Estimated by a model fitted to DFT

* TiAl(101) deposited on CaTiO₃(001): surrogate r2SCAN+rVV10 (remark: this method failed a lab check: a work of adhesion's change between two substrates) separation work 1.87 J/m²
* Ir(100) [Fm3̄m] grown on CdS(100) [F4̄3m]: surrogate r2SCAN+rVV10 (remark: this method failed a lab check: work of separation) ideal work of separation (W_sep) 2.77 J/m²